Machine-learning estimates, not calculations

Ta2N (11-2-1)/TaS2 (0001) stack
functional: ML-estimated r²SCAN+rVV10
ideal work of separation: 2.3 J m-2

α-W (110)/SrCu2O2 (100) stack
functional: ML-estimated r²SCAN+rVV10
remark: this method failed a lab check: work of separation
ideal work of separation: 2.12 J m-2

K2Te (111)/hexagonal CdS (11-20) stack
functional: ML-estimated r²SCAN+rVV10
ideal work of separation: 0.44 J m-2

CuBS2 (101)/Bi12GeO20 (100) stack
functional: ML-estimated r²SCAN+rVV10
ideal work of separation: 0.78 J m-2